Machine-learning estimates, not calculations

tetragonal TaAs(103)/orthorhombic Sr$_2$PdO$_3$(001) junction by ML-predicted r2SCAN+rVV10 (remark: this method failed a lab check: work of separation) -> work of separation 0.6 J m-2
tetragonal MoO$_2$(100)/trigonal AlPO$_4$(10-10) junction by ML-predicted r2SCAN+rVV10 (remark: this method failed a lab check: work of separation) -> work of separation 1.3 J m-2
orthorhombic Cr$_3$C$_2$(101)/cubic NbO(100) junction by ML-predicted r2SCAN+rVV10 -> work of separation 4.5 J m-2
cubic Mo(110)/tetragonal CuAlSe$_2$(110) junction by ML-predicted r2SCAN+rVV10 (remark: this method failed a lab check: work of separation) -> work of separation 2.3 J m-2
Pb(001)/NaF(001) by ML-predicted r2SCAN+rVV10 (remark: this method failed a lab check: a work of adhesion's change between two substrates) -> work of separation 0.2 J m-2
Tl(0001) on AlN(11−20) (wurtzite structure) by ML-predicted r2SCAN+rVV10 (remark: this method failed its lab check) -> work of separation 0.7 J m-2
Pnma Pd3B(001) on Fm-3m ZrB12(100) by ML-predicted r2SCAN+rVV10 -> work of separation 3.3 J m-2
P63mc InN(10-10) on R-3m CuInO2(01-12) by ML-predicted r2SCAN+rVV10 -> work of separation 1.6 J m-2
cubic Mg$_2$Ge(111)/hexagonal CdSe(0001)A junction by ML-predicted r2SCAN+rVV10 -> work of separation 1.1 J m-2
cubic Si(100)/rhombohedral KLaTe$_2$(11-20) junction by ML-predicted r2SCAN+rVV10 -> work of separation 0.9 J m-2
orthorhombic Mo$_2$C(111)/trigonal Ag$_2$F(01-11) junction by ML-predicted r2SCAN+rVV10 -> work of separation 2.7 J m-2
hexagonal Ti$_3$AlC$_2$(0001)/tetragonal CuAlTe$_2$(103) junction by ML-predicted r2SCAN+rVV10 (remark: this method failed a lab check: work of separation) -> work of separation 2.7 J m-2